Values estimated by a neural network for known or invented materials (not simulated directly):

ML-HSE predicts that Mg7Ge2Sb2 (space group R-3m) has a volume of 24.5 Å³/atom.